At the ML-r2SCAN level, tetragonal Ti4TaAl3 (#139) shows a plasma frequency of 2.1 eV.

According to ML-r²SCAN, quasi-harmonic to first order, cubic TiRhCuAl (#216) has a mean linear thermal expansion at 300 K by r2SCAN of 10 10⁻⁶/K.

According to ML-r2SCAN, KAlO2 (Pna21) has an estimated band gap of 4.6 eV.

According to ML-HSE06 + SOC, GaAs0.6875Sb0.3125/Al0.125Ga0.875As0.6875Sb0.3125 on In0.3125Al0.6875P(001) (remark: this method failed a lab check) has a hole barrier from the first layer into the second of 0.1 eV.